F7 Pb2 Rb3 (C2) has an ML-estimated high-frequency dielectric constant of 2.6 at room temperature.
Al1 Bi3 Co1 S7 has a room-temperature ML-estimated electronic dielectric constant of 10.
Right, the ML-estimated optical dielectric constant of K1 N1 O4 Sr1 is 2.69.